# Properties predicted by machine learning (not simulated directly)

[ML-r²SCAN] MgZr2Ge in P42/n, (210) surface: electron work function = 3.69 eV
[ML-r2SCAN+rVV10 with HSE06 band edges] interface between Co (0001) and Ga2O3 (01−12) (corundum type): Ec − EF at the interface = 1.41 eV
[ML-r2SCAN+U on a learned potential's paths] Y8CO4N3 in R-3m, No. 166, oxygen vacancy hopping, ion charge: -2, path: the easiest: migration barrier Em = 2.83 eV
[ML-r2SCAN+rVV10 with HSE06 band edges] interface between Sn (100) and Sr-terminated orthorhombic perovskite-structured SrHfO3 (101): Ec − EF at the interface = 2.23 eV